ML estimates for real and hypothetical materials (not calculations).

Calculations on Al3NiTe4 (P63/mmc) with ML-r2SCAN+rVV10 yield a predicted least direct gap of 0.56 eV.
With ML-HSE06, we obtain for Co2(PO4)N (P-4m2, no. 115) a predicted least direct gap of 3.13 eV.
With ML-HSE06, we obtain for Cs2RbCd2F7 (I4/mmm, no. 139) a predicted least direct gap of 6.59 eV.
With ML-HSE06, we obtain for Ra3SrS4 (R-3m, no. 166) a predicted least direct gap of 3.35 eV.
Calculations on Zn4MnTe5 (P3m1, no. 156) with ML-HSE06 yield a predicted least direct gap of 2.38 eV.
Calculations on MnTcO4Cl (C2/m, no. 12) with ML-HSE06 yield a predicted least direct gap of 2.49 eV.
With ML-r2SCAN+rVV10, we obtain for CH4FMgNa3O7P2 (P21/m) a predicted least direct gap of 5.80 eV.
Calculations on KRbGeO3 (C2/m, no. 12) with ML-r2SCAN yield a predicted least direct gap of 4.00 eV.
Calculations on MgSi2C6 (Pmmm, no. 47) with ML-r2SCAN yield a predicted least direct gap of 0.78 eV.
With ML-HSE06, we obtain for NaLaCr2O8 (I-4m2, no. 119) a predicted least direct gap of 3.79 eV.
With ML-HSE06, we obtain for ThO2 (I41/amd) a predicted least direct gap of 6.04 eV.
Calculations on Ba4B11O20F (I222) with ML-HSE06 yield a predicted least direct gap of 6.91 eV.
Calculations on NdYCo2O6 (Pmn2_1, no. 31) with ML-r2SCAN (remark: 4f levels left out) yield a predicted least direct gap of 0.96 eV.
With ML-HSE06, we obtain for LiBiO2 (P6_3/mmc, no. 194) a predicted least direct gap of 2.79 eV.
With ML-HSE06, we obtain for In7CrW12O48 (P1) a predicted least direct gap of 4.50 eV.
With ML-HSE06, we obtain for RbCrW2O8 (P2/c) a predicted least direct gap of 3.97 eV.